# Output of a DFT surrogate for known or invented materials

Formula, Space group, Theory, Remark, Highest optical phonon frequency at Γ [cm-1]
monoclinic CoFeP₄O₁₂, C2/c, ML-r2SCAN+U, without LO-TO splitting, 1313
rhombohedral Mg₁₃Zn₃Te₂Se₉S₅, R3m, ML-r2SCAN+rVV10, without LO-TO splitting, 377
orthorhombic FeMg₂(PO₄)₂, Pnma, ML-DFT-r2SCAN, without LO-TO splitting, 1153
monoclinic K₃RbFe₁₆GeTe₁₉, C2, ML-r2SCAN+rVV10, without LO-TO splitting, 266